Surrogate-model predictions

Within ML-estimated HSE06, the 1NN complex of one K atom in an interstitial position with substitutional Na on the Hf site in monoclinic HfO2 is found to have a binding energy when E_F lies at the conduction band's bottom of 1.19 eV.